Estimated by a model fitted to DFT

ML-predicted r2SCAN+rVV10 run on YCo5 (10-10) [P6/mmm]/Er2O2Se (01-11) [P-3m1] (remark: this method failed a lab check: work of separation) finished: work of separation = 1.8 J/m²
ML-predicted r2SCAN+rVV10 run on Ir(111) on SrSnO3(001) (orthorhombic perovskite structure) (remark: this method failed a lab check: a work of adhesion's change between two substrates) finished: work of separation = 1.9 J/m²
ML-predicted r2SCAN+rVV10 run on I4/mcm W5Si3(110) on P42/mnm IrO2(101) finished: work of separation = 3.9 J/m²
ML-predicted r2SCAN+rVV10 run on TiAl (101) bonded to CaTiO3 (100) (remark: this method failed a lab check: a work of adhesion's change between two substrates) finished: work of separation = 1.9 J/m²